Q: What does ML-r²SCAN with HSE06 band edges give for zirconium-site magnesium in ZrInCuSe3 (Cmcm) (remark: further charges may be stable)?
A: The (-/0) CTL above the VBM is 0.00 eV.

Task: estimate the ML-HSE result for tin-site antimony in Sn2MgO5 (Cmcm) (remark: further charges may be stable).
Answer: (-/0) CTL above the VBM 3.75 eV

Q: What does ML-r²SCAN with HSE06 band edges give for lutetium-site cobalt in Ti4Lu2O11 (C2/c) (remark: further charges may be stable)?
A: The (-/0) CTL above the VBM is 2.04 eV.

Q: What does ML-DD-RSH-CAM give for interstitial H in Ca5Bi3F (I4/mcm) (remark: further charges may be stable)?
A: The (-/0) CTL above the VBM is 0.00 eV.

Task: estimate the ML-r²SCAN with HSE06 band edges result for oxygen-site nitrogen in Pr2(HPO3)3·H2O (P21/c) (remark: further charges may be stable; 4f levels left out).
Answer: (-/0) CTL above the VBM 3.33 eV

Task: estimate the ML-r²SCAN+rVV10 with HSE06 band edges result for a cesium-on-strontium antisite defect in Zn2SrCs2Se4 (C2/m) (remark: further charges may be stable).
Answer: (-/0) CTL above the VBM 0.60 eV

Q: What does ML-r²SCAN+rVV10 with HSE06 band edges give for tin-site lead in SnAg2Te2 (C2/c) (remark: further charges may be stable)?
A: The (-/0) CTL above the VBM is 0.52 eV.

Q: What does ML-r²SCAN with HSE06 band edges give for B vacancy in Sb2B4O5F8 (P1) (remark: further charges may be stable)?
A: The (-/0) CTL above the VBM is 2.02 eV.

Task: estimate the ML-r²SCAN+rVV10 with HSE06 band edges result for La on Ca's site in CaCd3Zn4Al4As4S8 (R3m) (remark: further charges may be stable).
Answer: (-/0) CTL above the VBM 2.16 eV

Task: estimate the ML-HSE result for tin-site boron in tin(IV) sulfide (SnS2) (P63mc) (remark: further charges may be stable).
Answer: (-/0) CTL above the VBM 1.03 eV

Task: estimate the ML-r²SCAN with HSE06 band edges result for N on O's site in SrMoO4 (P21/c) (remark: further charges may be stable).
Answer: (-/0) CTL above the VBM 2.56 eV

Q: What does ML-r²SCAN with HSE06 band edges give for K on Ba's site in Ba2Al6SnTe12 (C2) (remark: further charges may be stable)?
A: The (-/0) CTL above the VBM is 0.28 eV.

Task: estimate the ML-r²SCAN with HSE06 band edges result for arsenic-site germanium in zinc diarsenide (ZnAs2) (P43212) (remark: further charges may be stable).
Answer: (-/0) CTL above the VBM 0.47 eV

Task: estimate the ML-r²SCAN with HSE06 band edges result for Fe on Sn's site in Ca2TiSnSi2O10 (P-1) (remark: further charges may be stable).
Answer: (-/0) CTL above the VBM 2.03 eV

Q: What does ML-HSE give for a missing silver atom in LaAgO2 (P21/c) (remark: further charges may be stable)?
A: The (-/0) CTL above the VBM is 0.33 eV.

Task: estimate the ML-r²SCAN with HSE06 band edges result for sulfur-site nitrogen in Cd3GeAs2S2 (P-4m2) (remark: further charges may be stable).
Answer: (-/0) CTL above the VBM 0.05 eV

Q: What does ML-HSE give for cadmium-site lithium in CdCu2SiSeS3 (Cm) (remark: further charges may be stable)?
A: The (-/0) CTL above the VBM is 0.09 eV.

Q: What does ML-r²SCAN with HSE06 band edges give for sulfur-site bismuth in BeAg2GeS4 (I-4) (remark: further charges may be stable)?
A: The (-/0) CTL above the VBM is 1.65 eV.

Q: What does ML-r²SCAN+rVV10 with HSE06 band edges give for palladium-site gallium in PdRb2S2 (Immm) (remark: further charges may be stable)?
A: The (-/0) CTL above the VBM is 1.67 eV.

Q: What does ML-HSE give for H on Se's site in Hf2N2Se (P63/mmc) (remark: further charges may be stable)?
A: The (-/0) CTL above the VBM is 1.57 eV.

Q: What does ML-HSE give for a tellurium-on-zinc antisite defect in Zn3TeS2 (Cc) (remark: further charges may be stable)?
A: The (-/0) CTL above the VBM is 1.78 eV.

Q: What does ML-HSE give for Ni on Ga's site in AgCd2GaS4 (I-42m) (remark: further charges may be stable)?
A: The (-/0) CTL above the VBM is 0.67 eV.

Q: What does ML-DD-RSH-CAM give for interstitial H in TlLuTe2 (R-3m) (remark: further charges may be stable)?
A: The (-/0) CTL above the VBM is 0.03 eV.

Q: What does ML-r²SCAN with HSE06 band edges give for oxygen-site chlorine in copper scandium oxide (CuScO2) (R-3m) (remark: further charges may be stable)?
A: The (-/0) CTL above the VBM is 2.93 eV.

Task: estimate the ML-r²SCAN with HSE06 band edges result for the nitrogen self-interstitial in Zn4P6N12O (I-43m) (remark: further charges may be stable).
Answer: (-/0) CTL above the VBM 2.89 eV

Q: What does ML-r²SCAN+rVV10 with HSE06 band edges give for tellurium-site antimony in Ag2In2Mn2Te3O3 (Cm) (remark: further charges may be stable)?
A: The (-/0) CTL above the VBM is 0.21 eV.

Task: estimate the ML-DD-RSH-CAM result for Li on Sr's site in Sr2SO3 (P21/c) (remark: further charges may be stable).
Answer: (-/0) CTL above the VBM 1.64 eV

Q: What does ML-r²SCAN+rVV10 with HSE06 band edges give for arsenic-site germanium in arsenic(III) selenide (As2Se3) (C2/m) (remark: further charges may be stable)?
A: The (-/0) CTL above the VBM is 0.48 eV.

Task: estimate the ML-r²SCAN with HSE06 band edges result for Li on Mg's site in Mg2VN3 (Cmc21) (remark: further charges may be stable).
Answer: (-/0) CTL above the VBM 0.48 eV

Task: estimate the ML-r²SCAN with HSE06 band edges result for interstitial O in Lu2Si2O7 (Fd-3m) (remark: further charges may be stable).
Answer: (-/0) CTL above the VBM 3.05 eV

Task: estimate the ML-r²SCAN with HSE06 band edges result for sulfur-site phosphorus in lanthanum oxysulphide (La2O2S) (P-3m1) (remark: further charges may be stable).
Answer: (-/0) CTL above the VBM 1.59 eV

Q: What does ML-r²SCAN+rVV10 with HSE06 band edges give for vanadium-site molybdenum in αII-vanadium oxyphosphate (remark: further charges may be stable)?
A: The (-/0) CTL above the VBM is 3.06 eV.